Approximate values from a learned model for real and hypothetical materials (not simulated directly):

Formula & Symmetry & System & Method & Diffusion barrier [eV] \\
\hline
hexagonal CoRu$_{7}$ & No. 187 & Ru vacancy migration, path: the easiest & ML-r²SCAN on a learned potential's paths & 2.02 \\